# ML estimates for possibly hypothetical materials (not simulated directly)

- apatite-type V$_3$Sr$_5$O$_{12}$F: ML-r²SCAN effective hole mass 15.3 m₀
- a-HfO$_2$–Y$_3$Mo interface: ML-r²SCAN (remark: a learned potential made the glass; this method failed a lab check) effective work function (EWF) 3.28 eV
- Cu2Si2O5 in P21, Cu and Si on each other's sites, charge: 0: ML-r²SCAN E$_f$ (close antisite pair) 3.38 eV
- CsNa2Ga3S6 in C2/c, I on S's site: ML-r2SCAN+rVV10 with HSE06 band edges (remark: further charges may be stable) (0/+) thermodynamic transition level above the valence band edge 2.66 eV
- PbTiO3/KNbO3 on GdScO3(001): an ML model of a dielectric-dependent hybrid + spin-orbit coupling (remark: this method failed a lab check) conduction band offset of KNbO$_3$ with respect to PbTiO$_3$ -0.48 eV
- Na$_4$KSbO$_5$(001) surface in C2/m, no. 12: ML-r²SCAN surface energy γ 0.63 J m⁻²
- V2MoS2Se4 in P3m1: ML-HSE06 predicted E$_{gap}$ 0.43 eV
- InTl$_2$YSr$_2$O$_8$ in Pna2$_1$, no. 33, neutral oxygen vacancy defect (Vac$_{\mathrm{O}}$), O-rich: ML-r²SCAN energy of formation 2.08 eV
- Mo$_2$V$_2$ScYO$_9$(100) surface in P2/c, no. 13: ML-r²SCAN DFT-r2SCAN NH$_3$ adsorption energy -1.25 eV
- amorphous 81TiO$_2$·6.5B$_2$O$_3$·6.5Li$_2$O·6P$_2$O$_5$: ML-r²SCAN (remark: a learned potential made the glass) static k value 19.6
- SrO (100)/OsAl$_2$ (001) interface: ML-r2SCAN+rVV10 with HSE06 band edges valence band offset of SrO with respect to OsAl$_2$ -3.71 eV
- tetragonal YSi$_2$ (103) on a MgTe (10$\bar{1}$0) substrate: ML-r2SCAN+rVV10 with HSE06 band edges (remark: this method failed a lab check) n-type SBH 1.68 eV